## fcc Co (110) on an orthorhombic HfTe5 (010) substrate
ML-r2SCAN+rVV10 results
contact potential difference (CPD): 0.08 eV

## face-centered cubic Ag (100) on an orthorhombic NiSi (001) substrate
ML-r2SCAN+rVV10 results
contact potential difference (CPD): -0.26 eV

## I4/mmm TiH2(101) on I4/mmm ZrH2(101)
ML-r2SCAN+rVV10 results
contact potential difference (CPD): 0.31 eV

## trigonal TiSe2 (0001) on a fcc Au (100) substrate, fit 3
ML-r2SCAN+rVV10 results
contact potential difference (CPD): 0.34 eV

## α-MoGe2 (100) on a TiSi2 (010) (Fddd) substrate
ML-r2SCAN+rVV10 results
contact potential difference (CPD): 0.44 eV

## C49 ZrSi2 (010) on a cubic HfW2 (111) substrate, fit 3
ML-r2SCAN+rVV10 results
contact potential difference (CPD): 0.38 eV

## tetragonal YB4 (100) on a TaN (10-11) (P-6m2) substrate, fit 4
ML-r2SCAN+rVV10 results
contact potential difference (CPD): -0.44 eV

## cubic ErSb (100) on a cubic Ni3Ge (100) substrate
ML-r2SCAN+rVV10 results
contact potential difference (CPD): -0.95 eV

## rhombohedral Bi4Se3 (0001) on a CsCl-type TmTl (111) substrate
ML-r2SCAN+rVV10 results
contact potential difference (CPD): 1.68 eV

## tetragonal NbP (001) on a cubic YB12 (100) substrate
ML-r2SCAN+rVV10 results
contact potential difference (CPD): -0.82 eV

## Pmmn Ag3Sn(100) on R-3m PdCoO2(01-12)
ML-r2SCAN+rVV10 results
contact potential difference (CPD): -0.51 eV

## orthorhombic YGe (001) on a hexagonal VB2 (10-12) substrate
ML-r2SCAN+rVV10 results
contact potential difference (CPD): -0.73 eV

## Cmcm ScSi(001) on P63/mmc AuSn(10-10)
ML-r2SCAN+rVV10 results
contact potential difference (CPD): -0.74 eV

## P63/mmc Pt2Si3(10-10) on P6/mmm HfB2(10-11)
ML-r2SCAN+rVV10 results
contact potential difference (CPD): 0.58 eV

## tetragonal Sn (110) on a cubic ScS (100) substrate, fit 2
ML-r2SCAN+rVV10 results
contact potential difference (CPD): 1.78 eV

## cubic MgPd (110) on an orthorhombic NiSi (111) substrate
ML-r2SCAN+rVV10 results
contact potential difference (CPD): -0.36 eV

## cubic HoTl (111) on a cubic TiN (100) substrate
ML-r2SCAN+rVV10 results
contact potential difference (CPD): 0.45 eV

## tetragonal W5Si3 (110) on a hexagonal La (0001) substrate
ML-r2SCAN+rVV10 results
contact potential difference (CPD): 1.36 eV

## I41/amd WB(001) on Fm-3m CoSi2(110), fit 2
ML-r2SCAN+rVV10 results
contact potential difference (CPD): -0.31 eV

## pyrite CoS2 (100) on a NaCl-type NdTe (100) substrate
ML-r2SCAN+rVV10 results
contact potential difference (CPD): 1.80 eV

## tetragonal YSi2 (103) on a Td-WTe2 (001) substrate
ML-r2SCAN+rVV10 results
contact potential difference (CPD): -0.36 eV

## α-Ga (001) on a CsCl-type NdCd (100) substrate
ML-r2SCAN+rVV10 results
contact potential difference (CPD): 1.45 eV

## hexagonal Mo2GaC (0001) on an orthorhombic NiGe (101) substrate
ML-r2SCAN+rVV10 results
contact potential difference (CPD): -0.06 eV

## fcc Au (111) on a hexagonal Cd (0001) substrate
ML-r2SCAN+rVV10 results
contact potential difference (CPD): 1.36 eV

## P63/mmc La(0001) on Fd-3m ZrMo2(111)
ML-r2SCAN+rVV10 results
contact potential difference (CPD): -1.28 eV

## cubic CoSi (110) on a bcc Cr (110) substrate
ML-r2SCAN+rVV10 results
contact potential difference (CPD): 0.28 eV

## orthorhombic Co2Si (101) on an orthorhombic NiGe (001) substrate
ML-r2SCAN+rVV10 results
contact potential difference (CPD): 0.35 eV

## P-31m Ta2N(0001) on Fddd TiSi2(111)
ML-r2SCAN+rVV10 results
contact potential difference (CPD): 0.34 eV

## Pm-3m NbIr3(100) on Fm-3m Fe3Al(100)
ML-r2SCAN+rVV10 results
contact potential difference (CPD): 1.04 eV

## CrB-type NiB (010) on a fcc Co (100) substrate
ML-r2SCAN+rVV10 results
contact potential difference (CPD): 0.70 eV

## hexagonal Pt2Si3 (0001) on a cubic Yb (111) substrate
ML-r2SCAN+rVV10 results
contact potential difference (CPD): 1.75 eV

## delafossite PtCoO2 (11-20) on a cubic V3Sn (100) substrate, fit 2
ML-r2SCAN+rVV10 results
contact potential difference (CPD): 1.08 eV